Compound; Symmetry; Functional; Bulk modulus B [GPa]
Al₂Co₄NbSb₄; P4/mmm, No. 123; ML-DFT (r2SCAN); 121